Properties predicted by machine learning for real and hypothetical materials

Calculations on a Co(0001) contact to 1L-phosphorene with ML-r2SCAN+rVV10 with HSE06 band edges (remark: this method failed a lab check) yield an electron injection barrier of 0.57 eV.

Calculations on Cd2GaAsS2 in Cmc21 with ML-HSE06 yield an estimated band gap of 1.70 eV.

With ML-r2SCAN, we obtain for Mg₁₇Sc₁₂ (100) in I4̄3m an electron work function of 3.37 eV.

With ML-r2SCAN, we obtain for amorphous Si33Te12Ga11S44 (remark: a learned potential made the glass) a static dielectric constant of 8.1.